# Properties predicted by machine learning (not first-principles results)

We ran ML-r²SCAN on As2Mg8Te5 [#119] and found that its electronic permittivity by r2SCAN is 5.8. When Hf2BaF10 [#15] is calculated with ML-r²SCAN, the hole mass is 22 m_e. When glassy Hf0.71Sr0.29O1.71 is calculated with ML-r2SCAN+rVV10 (remark: a learned potential made the glass), the density is 7.9 g/cm³. When the YNiBi (110)/Al (100) interface is calculated with ML-r2SCAN+rVV10 (remark: this method failed a lab check), the work of separation is 2.0 J/m². When K2GeVSe4 [Fddd] is calculated with ML-r2SCAN+rVV10, the formation energy is -1.0 eV/atom. We ran ML-r²SCAN on a neutral Ir vacancy (V_{Ir}) in Au5Rh6IrZn14 [#121] (Ir-rich limit) and found that its formation energy is 0.8 eV. We ran ML-DD-r2SCANH with spin-orbit coupling on Cs3K3Rb4ReF14 [C2/m] and found that its estimated band gap is 6.5 eV. We ran ML-HSE06 on Ta on Y's site in YTaO4 [C2/c] (remark: further charges may be stable) and found that its transition level above valence band (0/-1) is 5.2 eV.